MgGa2SiN4 (No. 121), (101) surface / ML-r2SCAN / surface energy: 2.67 J/m²
FrH (No. 225), (331) surface / ML-r2SCAN / surface energy: 0.15 J/m²
Sr3Ga4O9 (No. 35), (100) surface / ML-r2SCAN / surface energy: 1.16 J/m²
HgSr3Ta4O14 (No. 53), (010) surface / ML-r2SCAN / surface energy: 1.09 J/m²
CaBi2O4 (No. 43), (110) surface / ML-r2SCAN / surface energy: 0.42 J/m²
ZrTi7Al8Ge8 (P4/mmm), (101) surface / ML-r2SCAN / surface energy: 1.37 J/m²
Sr2NiSn6 (No. 38), (031) surface / ML-RPBE / surface energy: 0.45 J/m²
ZnO (R3), (2-1-13) surface / ML-r2SCAN / surface energy: 1.12 J/m²
Sc4NiPt2Mo (No. 166), (0001) surface / ML-r2SCAN / surface energy: 1.67 J/m²
Be3WN4 (No. 26), (110) surface / ML-r2SCAN / surface energy: 1.10 J/m²
C12H21BrO3 (No. 2), (211) surface / ML-r2SCAN / surface energy: 0.06 J/m²
CaIrAl3 (No. 223), (210) surface / ML-PBEsol / surface energy: 1.39 J/m²
Cd2SnTiP4 (No. 82), (211) surface / ML-r2SCAN / surface energy: 0.81 J/m²
YAgSn (P-62m), (21-30) surface / ML-r2SCAN / surface energy: 1.20 J/m²
OsPtSi (No. 25), (001) surface / ML-r2SCAN / surface energy: 2.11 J/m²
LiBaSr2Sc2AlAs2O5 (No. 67), (110) surface / ML-r2SCAN / surface energy: 1.01 J/m²
NaLuP2S6 (P-1), (110) surface / ML-r2SCAN+rVV10 / surface energy: 0.33 J/m²
Hf8C3N2 (No. 12), (110) surface / ML-r2SCAN / surface energy: 2.44 J/m²
SnSi2N2 (No. 36), (100) surface / ML-r2SCAN / surface energy: 1.59 J/m²
ordered MgGaAlAs2Se0.5S0.5 (No. 156), (01-18) surface / ML-r2SCAN / surface energy: 0.71 J/m²
Cd7BeGa16Ge8As32 (No. 121), (001) surface / ML-r2SCAN / surface energy: 0.85 J/m²
Rb5Ce3Hg9Se9S7 (Cmcm), (111) surface / ML-r2SCAN+rVV10 / surface energy: 0.43 J/m²
Cu2BeGeTe4 (I-42m), (102) surface / ML-r2SCAN / surface energy: 0.41 J/m²
YCoO3 (No. 12), (001) surface / ML-r2SCAN / surface energy: 1.48 J/m²
Ti3NbAs3NO12 (No. 4), (30-1) surface / ML-r2SCAN / surface energy: 0.52 J/m²
Co6Ga2Pd (No. 123), (001) surface / ML-r2SCAN / surface energy: 1.67 J/m²
Ba3Ti2S7 (No. 139), (001) surface / ML-r2SCAN / surface energy: 0.29 J/m²
Fr2MoO3S (No. 12), (001) surface / ML-r2SCAN / surface energy: 0.14 J/m²
SrPtCd2 (Cmcm), (001) surface / ML-r2SCAN / surface energy: 0.81 J/m²
Al2Zr4InGe4 (No. 12), (131) surface / ML-r2SCAN / surface energy: 1.27 J/m²
LaBiS3 (No. 33), (011) surface / ML-r2SCAN / surface energy: 0.48 J/m²
CaTa2Co2CuInSn2 (No. 38), (010) surface / ML-r2SCAN / surface energy: 1.28 J/m²